Neural-network predictions

Calculations on Cr (110) on a Ta2C (0001) substrate with ML-r2SCAN+rVV10 (remark: this method failed a lab check) yield an ideal work of separation of 5.08 J m⁻².